{"formula": "GaN/a-Nb0.7Hf0.3O2.01As0.22 interface", "xc": "ML-r2SCAN with hybrid band edges", "remark": "a learned potential made the glass; this method failed a lab check", "electron tunneling barrier [eV]": 0.8}
{"formula": "Mo3Si on amorphous Al2O3", "xc": "ML-r2SCAN", "remark": "a learned potential made the glass", "work of adhesion Wad for rigid separation [J m⁻²]": 1.6}
{"formula": "amorphous As88Ta6Ti6 oxynitride with 9% N", "xc": "ML-r2SCAN", "remark": "a learned potential made the glass", "ΔEf [eV per atom]": -1.8}
{"formula": "Si3Pd", "sg": "#223", "case": "pair of Pd_Si and Si_Pd antisite defects, charge: 0", "xc": "ML-r2SCAN", "energy cost of swapping two nearby atoms [eV]": 1.1}
{"formula": "AlSb/InAs0.9375Sb0.0625 interface, coherently strained to (001)-oriented InP", "xc": "ML-HSE06 with spin–orbit coupling", "remark": "this method failed a lab check", "electron barrier from the first layer into the second layer [eV]": -1.0}
{"formula": "K2LiMnO4", "sg": "Fddd", "xc": "ML-r2SCAN+U and HSE06", "static relative permittivity": 9}
{"formula": "Mg12In2GaN3", "sg": "#189", "xc": "ML-r2SCAN", "estimated band gap [eV]": 0.0}
{"formula": "GaAlAsP", "sg": "#160", "case": "Cr_Al center", "xc": "an ML model of the study of a defect (r2SCAN, against HSE06's band edges)", "remark": "further charges may be stable", "formation energy of the defect with the Fermi level at mid-gap, under growth conditions that favour it [eV]": 1.5}
{"formula": "LiZn2Si", "sg": "#225", "xc": "ML-r2SCAN", "intrinsic resistivity at 300 K [μΩ-cm]": 9}
{"formula": "C15H10ClFO", "sg": "P-1", "case": "(1-11) surface, from the bulk band edges", "xc": "ML-HSE06", "VBM depth below vacuum [eV]": 6.1}
{"formula": "c-BN(001) with an IrGe overlayer", "xc": "ML-r2SCAN with HSE06 band edges", "remark": "this method failed a lab check", "barrier height ΦBn [eV]": 3.5}
{"formula": "Td-MoTe2–single-layer WSi2N4 interface", "xc": "ML-r2SCAN+rVV10 with HSE06 band edges", "remark": "this method failed a lab check", "barrier height ΦBn [eV]": 1.7}